Please note that all values here are machine-learned estimates of the indicated method's results, not actual calculations or measurements. Some random noise has been added.

Note that the ML-predicted HSE06 hybrid DFT binding energy (positive if they attract) (between neutral defects) for copper in an interstitial position neighboring an indium dopant on a silicon site (Cuᵢ–In_Si) in zinc blende Si₀.₅Ge₀.₅ (No. 216, modeled as an ordered alloy) is about 1.75 eV.
The ML-predicted HSE06 hybrid DFT number for the binding energy Eb for neutral pair from neutral constituents (positive means attraction) of the Si-Y pair (Si_Ge–Y_Ge) in α-Ge is -0.02 eV.
For the defect in silicon made by adding an extra Hf atom between lattice sites to a dopant-vacancy complex of composition B3V (remark: all defects neutral), the ML-predicted HSE06 hybrid DFT binding energy of the added interstitial is about 5.0 eV.
Property: cumulative binding energy; system: a vacancy whose nearest neighbours include one Al and one Se in Si (remark: all defects neutral); ML-predicted HSE06 hybrid DFT value: 4.46 eV.
Density functional theory with ML-predicted HSE06 hybrid DFT puts the binding energy (neutral defects, positive = bound) for Al on Ge's site next to Cd on Si's site in zinc-blende SiGe (F-43m, an ordered alloy) at about 0.63 eV.
Applied to the Sc-Al pair (Sc_i–Al_Si) in zinc blende Si0.5Ge0.5 (an ordered alloy), ML-predicted HSE06 hybrid DFT gives the pair binding energy (positive means attraction) for neutral pair from neutral constituents as about 1.7 eV.
Evaluating the pair binding energy (positive if bound) for neutral pair from neutral constituents for the Zn(Si)–Ba(Ge) pair in zinc-blende Si0.5Ge0.5 (long-range-ordered alloy) with ML-predicted HSE06 hybrid DFT gives about 1.9 eV.
With ML-predicted HSE06 hybrid DFT, the capture energy (drop in energy on adding one neutral interstitial to the neutral cluster) for the B interstitial added to a vacancy whose nearest neighbours include three N in diamond cubic Si (Fd-3m) is 3.0 eV.
Based on ML-predicted HSE06 hybrid DFT, the incremental interstitial binding energy for Nb at an interstitial site added to a vacancy decorated with one Ga on adjacent substitutional sites in germanium (remark: all defects neutral) is estimated at 2.8 eV.
ML-predicted HSE06 hybrid DFT predicts the binding energy (positive if they attract) (between neutral defects) for a nearest-neighbor Ta_i–Ta_i pair in zinc-blende Si0.5Ge0.5 (ordered alloy phase) to be 0.8 eV.
The ML-predicted HSE06 hybrid DFT prediction for the binding energy (positive if they attract) (between neutral defects) of a nearest-neighbor Pt(Si)–La(Si) pair in Si is 1.8 eV.
For Ca on Ge's site next to Ga on Si's site in zinc-blende SiGe (F-43m, an ordered alloy), ML-predicted HSE06 hybrid DFT gives the complex binding energy (neutral pair from neutral constituents, positive means attraction) as about 0.8 eV.
According to ML-predicted HSE06 hybrid DFT, the total binding energy for a single SbCV defect in silicon (Si) (remark: all defects neutral) equals 2.3 eV.
The ML-predicted HSE06 hybrid DFT number for the E_bind (energy cost of separating the pair) for neutral defects of a substitutional C atom complexed with a substitutional Fe atom in diamond cubic Si is 0.3 eV.
Next is an interstitial O atom added to a single Be2V defect in diamond cubic Si (Fd-3m, no. 227) (remark: all defects neutral), where ML-predicted HSE06 hybrid DFT puts the interstitial trapping energy at about 2.48 eV.
